These notes report only estimates from a machine-learned model of what the named methods would give, not calculations or measurements. Some random noise has been added.

The ML-r2SCAN functional places the interface segregation energy (referenced to the dopant inside the semiconductor, negative if the best interface site attracts it) for the EuSi2 (ThSi2 type)/SiGe(001) heterointerface hosting one Sc atom in an interstitial position (remark: an idealized interface) at about -2.5 eV.
In the ML-HSE06 description of the P-on-As substitution next to an extra Fe atom between lattice sites in zinc-blende AlAs, the neutral complex binding energy is about 0.5 eV.
Evaluating the defect-pair binding energy (all species neutral, positive for attraction) for a pair of adjacent defects in bulk hexagonal BN comprising the Cl interstitial and a single B vacancy with ML-HSE06 gives 4.7 eV.
We report the ML-r2SCAN interfacial dopant segregation energy for the Hf_i defect at an interface site in the Re (hcp)/Si(110) stack (remark: an idealized interface) as -3.31 eV.
Based on ML-r2SCAN+rVV10, the work of adhesion (energy per area to part the interface into relaxed surfaces, leaving the impurity where the energy is lower) for the Mo(110)-on-rock salt-type TaN(001) interface carrying O at 3/4 monolayer coverage (remark: this method has passed no lab check, and failed one on pairs that react) is estimated at 2.0 J/m2.
Method: ML-HSE06; property: defect binding energy (pair and separate parts all uncharged, positive means bound); structure: Ga occupying one W site and substitutional S on the Se site on neighbouring sites in WSe2 (P63/mmc); value: 0.0 eV.
Within the ML-r2SCAN approximation, the bulk-to-interface segregation energy for the ZrVSi/Si(001) interface with a single Be atom replacing Si (remark: an idealized interface) takes the value about -2.1 eV.
As for interstitial Zr paired with S at a site normally held by O at nearest-neighbour distance in monoclinic ZrO2 (remark: all defects neutral), the pair binding energy with ML-HSE06 comes out at about 0.5 eV.
The ML-r2SCAN segregation energy per dopant atom for S on a host lattice site at the buried interface of ErSb-covered Si(110) (remark: an idealized interface) is -2.9 eV.
If ML-HSE06 is used for a pair of adjacent defects in bixbyite Sc2O3 comprising one Si atom in place of a host Sc atom and an interstitial Ag atom, the resulting pair binding energy (neutral charge states, negative if unbound) is 0.4 eV.
The table lists the ML-HSE06 incremental binding energy (separate cluster and interstitial minus the combined complex, all neutral) for silicon containing interstitial Pd attached to a vacancy whose nearest neighbours include four Ga as 2.70 eV.
Within the ML-r2SCAN+rVV10 approximation, the film-substrate work of separation (including relaxation, with the impurity remaining on the surface where it is more stable) for an interface holding B at 11.3 atoms per nm² between CuAu(101) and ZnF2(110) (rutile structure) (remark: this method failed a lab check: a work of adhesion's change between two substrates) takes the value 0.42 J/m2.
